## Ra3Al18Ga3As21N2 (C2/c)
ML-r2SCAN meta-GGA results
formation enthalpy: -0.73 eV atom⁻¹

## film of VAu₂ on ZnO(0001̄)
ML-r2SCAN with HSE06 band edges results
remark: this method failed a lab check
electron Schottky barrier: 0.44 eV

## SiO₂/PbHf interface
ML-r2SCAN meta-GGA results
remark: a learned potential made the glass; this method failed a lab check
effective gate work function φ_m,eff: 4.16 eV

## GaN(110) (F4̄3m)/Mg₄Nb₂O₉(0001) (P3̄c1) junction
ML-r2SCAN+rVV10 with HSE06 band edges results
valence band offset of GaN with respect to Mg₄Nb₂O₉: 1.76 eV

## film of Pd₃Sn on InGaP₂(001)
ML-r2SCAN meta-GGA results
energy per unit interface area: 0.45 J/m2

## MgSnP₂ (#29), P_Mg
ML-HSE06 hybrid DFT results
remark: further charges may be stable
(+/0) charge transition level above the VBM: 1.37 eV

## amorphous Au43Ni30P27
ML-r2SCAN meta-GGA results
remark: a learned potential made the glass; the modulus is about 15% above a fully relaxed glass's
Young's modulus: 71 GPa

## KSi₈As₃ (#11), neutral V_Si, silicon-rich environment
ML-r2SCAN meta-GGA results
formation enthalpy: 1.97 eV

## Mo₃Re₂C₄ (#194)
ML-r2SCAN meta-GGA results
elastic shear modulus: 241 GPa

## (012)-oriented Zr₉Lu₁₀N₂₀ surface (#2)
ML-r2SCAN meta-GGA results
surface energy per unit area: 1.44 J/m2

## film of ScAs on O-terminated diamond(001)
ML-r2SCAN with HSE06 band edges results
remark: this method failed a lab check
electron Schottky barrier: 3.50 eV

## Sc2TiO5 (Cmc21), Mn on Sc's site
an ML model of the study of a defect (r2SCAN, against HSE06's band edges) results
remark: further charges may be stable
defect formation energy (DFE) with E_F at the center of the band gap, under defect-favoring growth conditions: 0.25 eV

## Bi₃SbSe₃ (#160)
ML-HSE06 hybrid DFT results
formation enthalpy: -0.26 eV atom⁻¹

## film of VNi₂ on AlGaN₂(0001)
ML-r2SCAN with HSE06 band edges results
remark: this method failed a lab check
electron Schottky barrier: 1.58 eV

## ZnMnO₃ (#161), vacancy-mediated manganese self-diffusion, ion charge: 2, path: the easiest
ML-r2SCAN on a learned potential's paths results
migration barrier: 2.60 eV

## CdCa₄N₃ (#194)
ML-r2SCAN meta-GGA results
electron-phonon resistivity at 300 K: 59 uOhm cm